Estimates for ideal, clean interfaces

crystal	functional	remark	work of separation [J/m²]
niobium arsenide (101) (I4_1md)/barium fluoride (110) (Fm-3m)	ML-r2SCAN+rVV10	this method failed a lab check: work of separation	0.82
copper dialuminide (110) (I4/mcm)/beryllium carbide (111) (Fm-3m)	ML-r2SCAN+rVV10	this method failed a lab check: work of separation	1.35
ZrRh3(110) (Pm-3m)/LaMg3(110) (Fm-3m)	ML-r2SCAN+rVV10	-	3.87
Sr2Nb5O9(001) (P4/mmm)/Y6WO12(11-20) (R-3)	ML-r2SCAN+rVV10	this method failed a lab check: work of separation	1.43
copper indium sulfide (110) (I-42d)/thallium bromide (110) (Pm-3m)	ML-r2SCAN+rVV10	-	0.58
CoPt(100) (P4/mmm)/YGa2(10-11) (P6/mmm)	ML-r2SCAN+rVV10	-	3.52
TiAlN2(110) (P4/mmm) [rock salt (100)]/yttrium monosilicide (001) (Cmcm)	ML-r2SCAN+rVV10	-	1.22
copper germanium telluride (010) (Imm2)/TaNi2(112) (I4/mmm)	ML-r2SCAN+rVV10	-	2.45
NaRhO2(0001) (R-3m)/Na2HgO2(001) (I4/mmm)	ML-r2SCAN+rVV10	-	0.77
I4/mcm Cr5B3(101) on Pm-3m TiRu(110)	ML-r2SCAN+rVV10	-	5.07
Pm-3m YPd3(110) on I41/amd Mg2NF(001)	ML-r2SCAN+rVV10	this method failed a lab check: work of separation	1.78
technetium(0001) (P6_3/mmc)/Ti3AlN(110) (Pm-3m)	ML-r2SCAN+rVV10	-	4.84
hafnium dihydride (101) (I4/mmm)/AlGaN2(100) (Pmc2_1) [wurtzite (11-20)]	ML-r2SCAN+rVV10	this method failed a lab check: work of separation	1.97
zirconium germanate (112) (I4_1/a)/RbSmS2(0001) (R-3m)	ML-r2SCAN+rVV10	-	0.39
lutetium(10-10) (P6_3/mmc)/silver chloride (100) (Fm-3m)	ML-r2SCAN+rVV10	this method failed a lab check: work of separation	2.58
Fe3Al2Si4(010) (Cmcm)/lutetium stannate (110) (Fd-3m)	ML-r2SCAN+rVV10	this method failed a lab check: work of separation	2.53
thallium iodide (001) (Cmcm)/potassium tetrachloroplatinate (001) (P4/mmm)	ML-r2SCAN+rVV10	-	0.26
Fd-3m LaNi2(111) on R-3c CaCO3(0001)	ML-r2SCAN+rVV10	this method failed a lab check: work of separation	1.13
I4/mmm Rb2HgO2(001) on R-3 CaSnO3(01-12)	ML-r2SCAN+rVV10	-	0.87
Mo5Ge3(100) (I4/mcm)/Nb4N5(001) (I4/m)	ML-r2SCAN+rVV10	-	2.03
nickel monoaluminide (110) (Pm-3m)/cadmium sulfide (100) (F-43m)	ML-r2SCAN+rVV10	this method failed a lab check: work of separation	1.59
titanium aluminide (101) (P4/mmm)/titanium(0001) (P6_3/mmc)	ML-r2SCAN+rVV10	-	4.38
vanadium pentoxide (001) (P2_1/m)/zirconia(111) (Fm-3m)	ML-r2SCAN+rVV10	-	0.51
tungsten(110) (Im-3m)/V3B2(100) (P4/mbm)	ML-r2SCAN+rVV10	-	5.95